Machine-learning estimates, not calculations

surrogate r²SCAN+rVV10 run on P6_3/mmc AlTi4N3(0001) on P4/mmm TaRu(110) finished: W_sep = 5.3 J/m2